Hf6MnAu5 (space group Immm) was studied in ML-DFT-r2SCAN, where its shear modulus G equals 40.8 GPa.